Estimated by a model fitted to DFT

crystal	case	functional	result
zinc-blende GaAs	phosphorus in place of one arsenic atom beside silver at a gallium site	surrogate HSE06	complex binding energy for total charge -2 0.14 eV
β-Ga2O3	Fe substituting for Ga paired with Si substituting for Ga	ML-predicted HSE06	pair binding energy (Fe_Ga(-1) + Si_Ga(+1) → Fe_Ga–Si_Ga(0)) 0.47 eV